Y2ZnAg3 [P3m1] by ML-r²SCAN → bulk elastic modulus 75 GPa
Sc4SbRu6(301) [P-1] by ML-r²SCAN → specific surface energy 1.87 J/m²
Sr4CdO5(231) [I4/m] by ML-r²SCAN → ionization potential 3.80 eV
GdPt3(310) [Pm-3m] by ML-r²SCAN → workfunction 4.14 eV
amorphous Sn0.24As0.23Se0.53 by ML-r2SCAN+rVV10 (remark: a learned potential made the glass) → material density 5.03 g/cc
SrSiO2(OH)2(010) [Fdd2], from the bulk band edges by ML-r²SCAN → ionization potential 6.60 eV
barium nickel vanadate (BaNi2V2O8) [I41cd] by ML-HSE06 → high-frequency dielectric constant ε∞ 4.09
Zn(10-10)/monolayer MoSe2 contact by ML-r2SCAN+rVV10 → work of adhesion W_adh for rigid separation 0.43 J/m²
GaAsSb (Sb content 50%)/Hg0.5625Cd0.4375S0.4375Se0.5625 grown on InP(001) by ML-HSE06 + spin-orbit coupling (remark: this method failed a lab check) → conduction band offset ΔEc (positive if lower in GaAs0.5Sb0.5) -0.95 eV
Sr2Ag [Pnma] by ML-r²SCAN → ΔEf -0.17 eV per atom
Cs2K2Mg6SiGeP8 [P-1], temperature: 300 by ML-r²SCAN → direction-averaged phonon thermal conductivity of the isotopically pure crystal at 300 K from the Boltzmann transport equation with r2SCAN 1.25 W m-1 K-1
amorphous Hf79N13Si8 oxynitride with 44% N by ML-r2SCAN+rVV10 (remark: a learned potential made the glass) → material density 8.95 g/cc
CdCeTe3 [Cmcm] by ML-HSE06 → predicted electronic band gap 0.63 eV
AgSbO3/BiYO3 grown on SrSnO3(001) by an ML model of a dielectric-dependent hybrid + spin-orbit coupling (remark: this method failed a lab check) → valence band offset ΔEv (positive if lower in BiYO3) -0.47 eV
Y3Si [P42/n], (120) surface by an ML model of the study of adsorption in HSE06+D4 (starting from r2SCAN's structures) → adsorption energy E_ads of CO calculated using HSE06 with the D4 dispersion correction -3.46 eV
amorphous As47Si13Se40 by ML-HSE06 (remark: a learned potential made the glass) → predicted energy gap excluding band tails 2.17 eV
In8W(PF6)7F6 [P-1] by ML-r²SCAN → valence-band hole effective mass 19.3 m0
amorphous Bi0.37Ge0.12S0.51 by ML-r2SCAN+D3 (remark: a learned potential made the glass) → formation energy -0.29 eV per atom
MgSnSbP [Cc], neutral P vacancy, P-rich by ML-r²SCAN → defect formation enthalpy ΔHf 1.99 eV
Ca3ZnTe4 [P4/mmm] by ML-r2SCAN+rVV10 (remark: without LO-TO splitting) → highest-frequency Γ mode without LO–TO splitting 204 cm⁻¹
orthorhombic silver indium sulfide, H in an interstitial position, in the growth environment that most promotes this defect by ML-r2SCAN with HSE06 band edges (remark: further charges may be stable) → E_form (EF at midgap) 0.98 eV
CaCo2P5Au4 [P4222] by ML-r²SCAN → electron-phonon resistivity at 300 K 70 micro-ohm cm
Sr0.5Pb0.5HfO3/PbZr0.25Ge0.75O3 grown on CaTiO3(001) by an ML model of a dielectric-dependent hybrid + spin-orbit coupling (remark: this method failed a lab check) → valence band offset ΔEv (positive if lower in PbZr0.25Ge0.75O3) 0.20 eV
Cu3Au(111) on Hf-ended HfB2(0001) (aluminium diboride structure) by ML-r2SCAN+rVV10 (remark: this method failed a lab check) → work of interfacial separation per unit area 4.16 J/m²